A fitted model's guesses (not calculations):

Within ML-r2SCAN+rVV10 with HSE06 band edges, Ir(001) on ZnTiO3(0001) (ilmenite structure) is found to have an Ec − EF at the interface of 2.30 eV.
Y6Ge2As3Se (space group C2/m) was studied in ML-r2SCAN, where its incompressibility equals 75 GPa.
Mg3Pt2Sn3 (space group Cmcm) was studied in ML-r2SCAN, where its free-carrier plasma frequency equals 4.64 eV.
Cu2ZnLa2O6 (space group P1) was studied in ML-r2SCAN+U, where its incompressibility equals 129 GPa.
amorphous Si67Ca17B16 oxynitride with 54% N was studied in ML-r2SCAN+rVV10 (remark: a learned potential made the glass), where its mass density ρm equals 2.69 g/cc.
Within ML-r2SCAN, cubic Co2 Hf1 Ta1 (space group #225) is found to have a free-carrier plasma frequency of 4.17 eV.
Within ML-r2SCAN with hybrid band edges, amorphous La0.8Ta0.2O1.7 on GaN (remark: a learned potential made the glass; this method failed a lab check) is found to have a band offset CBM(La₀.₈Ta₀.₂O₁.₇) − CBM(GaN) of 1.86 eV.
Within an ML model of the study of a defect (r2SCAN+rVV10, against HSE06's band edges), the Hᵢ defect in tetragonal Be1 Hg4 Se5 (space group #82) (remark: further charges may be stable) is found to have a defect formation enthalpy at mid-gap EF under the growth conditions most favourable to the defect of 0.88 eV.